Surrogate-model predictions

* Fd-3m LiGa(111) on P63/mmc ZrNi3(10-10): estimated r2SCAN+rVV10 ideal work of separation 2.3 J m-2
* LiZn(100) [Fd-3m]/Ru(10-10) [P63/mmc] interface: estimated r2SCAN+rVV10 ideal work of separation 3.09 J m-2
* Ge2ON2(110) [Cmc21]/BaI2(100) [Pnma] interface: estimated r2SCAN+rVV10 ideal work of separation 0.74 J m-2
* Cmc21 WP2(010) on I41md TaP(103): estimated r2SCAN+rVV10 ideal work of separation 1.9 J m-2
* Pm-3m TlCl(100) on P63mc GaN(11-20): estimated r2SCAN+rVV10 ideal work of separation 0.48 J m-2
* MoGe2(100) [Pnma]/Rb2CaH4(001) [I4/mmm] interface: estimated r2SCAN+rVV10 (remark: this method failed a lab check: work of separation) ideal work of separation 0.55 J m-2
* Cmcm ZrGe2(010) on R-3m Bi2Te2Se(0001): estimated r2SCAN+rVV10 (remark: this method failed a lab check: work of separation) ideal work of separation 1.05 J m-2
* TiAlN2(001) [P4/mmm] [rock salt (100)]/Hf2Si(101) [I4/mcm] interface: estimated r2SCAN+rVV10 ideal work of separation 2.22 J m-2
* Cu2CdSnTe4(001) [I-42m]/DyCl3(001) [Cmcm] interface: estimated r2SCAN+rVV10 ideal work of separation 0.15 J m-2
* Pm-3m YMg(100) on P6/mmm ZrB2(11-20): estimated r2SCAN+rVV10 ideal work of separation 3.43 J m-2
* P21/m PbTi3O7(001) on Pnma MoO3(100): estimated r2SCAN+rVV10 ideal work of separation 0.25 J m-2
* NiS(11-20) [R3m]/ZnS(110) [F-43m] interface: estimated r2SCAN+rVV10 (remark: this method failed a lab check: work of separation) ideal work of separation 1.07 J m-2
* MoP(10-10) [P-6m2]/Nb3Sn(110) [Pm-3n] interface: estimated r2SCAN+rVV10 ideal work of separation 4.07 J m-2
* TiAl(001) [P4/mmm]/Pt3Si(110) [C2/m] interface: estimated r2SCAN+rVV10 ideal work of separation 5.24 J m-2
* MgAg(111) [Pm-3m]/Zr(10-10) [P63/mmc] interface: estimated r2SCAN+rVV10 ideal work of separation 2.54 J m-2
* P6/mmm TiB2(10-12) on Fd-3m LaMg2(110): estimated r2SCAN+rVV10 ideal work of separation 3.19 J m-2